orthorhombic Ca5Ce6Ti2N14 (P21212, No. 18) | ML-r2SCAN meta-GGA | predicted bandgap energy 1.35 eV
Ni2BiAs (Pbcm) | ML-r2SCAN meta-GGA | predicted bandgap energy 0.00 eV